Estimates for ideal, clean interfaces

crystal & method & remark & work of separation [J/m²] \\
\hline
interface between Cu (111) and Ni$_{2}$Si (100) (Co2Si structure) & ML-r²SCAN+rVV10 & this method has passed no lab check, and failed one on pairs that react & 3.12 \\
film of cubic PbTe (100) on tetragonal ZnP$_{2}$ (001) & ML-r²SCAN+rVV10 & - & 0.42 \\